Approximate values from a learned model:

zircon-type ZrSiO₄(101) covered by Al(111) was studied in ML-r2SCAN+rVV10 (remark: this method failed a lab check), where its work of separation equals 1.15 J/m². Within ML-r2SCAN+rVV10, orthorhombic perovskite-type LaGaO₃(010) covered by Ni(111) (remark: this method failed a lab check) is found to have a work of separation of 2.28 J/m². Within ML-r2SCAN+rVV10, Sr(111) on Al2O3(11−20) (corundum structure) (remark: this method failed a lab check) is found to have a work of separation of 1.27 J/m². Within ML-r2SCAN+rVV10, antifluorite-type Na₂O(111) covered by CoAl(110) (remark: this method failed a lab check) is found to have a work of separation of 0.55 J/m². Within ML-r2SCAN+rVV10, delafossite-type PdCoO₂(011̄2) covered by NiAl(110) (remark: this method failed a lab check) is found to have a work of separation of 2.38 J/m². Within ML-r2SCAN+rVV10, FeB-type HfSi(111) covered by Ni(001) (remark: this method failed a lab check) is found to have a work of separation of 4.32 J/m². TiN(001) on N-ended Ti3AlN(001) (antiperovskite structure) was studied in ML-r2SCAN+rVV10 (remark: this method failed a lab check), where its work of separation equals 1.77 J/m². Within ML-r2SCAN+rVV10, caesium chloride-type RuSi(110) covered by Ga(010) (remark: this method failed a lab check) is found to have a work of separation of 2.43 J/m². Within ML-r2SCAN+rVV10, Mo-terminated tungsten carbide-type MoC(0001) covered by Ag(001) (remark: this method failed a lab check) is found to have a work of separation of 2.91 J/m². Rh(001) on WO3(010) (monoclinic tungsten trioxide structure) was studied in ML-r2SCAN+rVV10 (remark: this method failed a lab check), where its work of separation equals 0.92 J/m². NiAl(110) on HfN(110) (rock salt structure) was studied in ML-r2SCAN+rVV10 (remark: this method failed a lab check), where its work of separation equals 3.10 J/m². Within ML-r2SCAN+rVV10, Nb-terminated 211 MAX-type Nb₂AlC(0001) covered by Au(111) (remark: this method failed a lab check) is found to have a work of separation of 4.22 J/m².